Machine-learning estimates, not calculations

When orthorhombic YSi(001) covered by face-centered cubic Al(100) is calculated with estimated r²SCAN+rVV10, the separation work is 1.7 J/m2.
We ran estimated r²SCAN+rVV10 on β-Li3Sb(110) covered by rutile-type IrO2(110) (remark: this method failed a lab check: work of separation) and found that its separation work is 3 J/m2.
We ran estimated r²SCAN+rVV10 on tetragonal BiOI(001) covered by B2 ThTe(100) (remark: this method failed a lab check: work of separation) and found that its separation work is 1.4 J/m2.
We ran estimated r²SCAN+rVV10 on cubic Laves phase PrMg2(111) covered by bcc Cs(110) and found that its separation work is 0.5 J/m2.
We ran estimated r²SCAN+rVV10 on hexagonal Zr(10-10) covered by tetragonal Ni2B(110) and found that its separation work is 4.6 J/m2.
We ran estimated r²SCAN+rVV10 on cubic RbCl(110) covered by orthorhombic TiSi(001) (remark: this method failed a lab check: work of separation) and found that its separation work is 0.7 J/m2.
When cubic Ir(100) covered by hexagonal close-packed Lu(10-10) is calculated with estimated r²SCAN+rVV10, the separation work is 5.9 J/m2.
When orthorhombic PtGe(001) covered by rhombohedral Sb(0001) is calculated with estimated r²SCAN+rVV10, the separation work is 0.8 J/m2.